# Machine-learning estimates for real and hypothetical materials

Within ML-DFT (r2SCAN), the (010) surface plane of CaAu4S3 (Cmcm) (from the bulk band edges) is found to have an E_vac − E_VBM of 5.52 eV.
Within ML-r2SCAN+rVV10, the ZrS3 (001) [P21/m]/CaF2 (111) [Fm-3m] interface, coincidence cell 2 (remark: this method failed a lab check) is found to have an interface separation energy of 0.26 J/m^2.
Within ML-r2SCAN+rVV10, LiNbOCl4 (C2) is found to have an average electron effective mass of 2.9 m₀.
Interstitial Ag in Rb2Se (Fm-3m) (in the growth that favours it most) was studied in ML-r2SCAN+rVV10 with HSE06 band edges (remark: further charges may be stable), where its formation energy (EF = Eg/2) equals 1.01 eV.
the Tb (0001) [P63/mmc]/BaTe2 (100) [I4/mcm] interface was studied in ML-r2SCAN+rVV10 (remark: this method failed a lab check), where its interface separation energy equals 2.18 J/m^2.
Within ML-DFT (r2SCAN), Sc4Al2ZnN (R-3m) is found to have a G of 64 GPa.
A neutral vacant Te site in Sr4LaAsTe4 (I4/m) (Te-rich) was studied in ML-r2SCAN+rVV10, where its defect formation energy equals 4.50 eV.
Within ML-DFT (r2SCAN), a neutral C vacancy in Sc2Al5C5 (P42/mnm) (C-rich) is found to have a defect formation energy of 1.43 eV.
Within ML-DFT (r2SCAN), Ca3SnO4 (Pmmm) is found to have a formation energy from the elements of -2.67 eV/atom.
A neutral vacant O site in GdAu3O6 (P63/mmc) (O-rich) was studied in ML-DFT (r2SCAN), where its defect formation energy equals 1.92 eV.
Within ML-r2SCAN+rVV10, 1L SnS2 contacted by VS2 is found to have an unrelaxed work of separation W_sep of 0.24 J/m^2.
Within ML-hybrid DFT (HSE06), a H interstitial in Cd5SeS4 (R3m) (remark: further charges may be stable) is found to have a (+1/0) thermodynamic transition level above the valence band edge of 1.68 eV.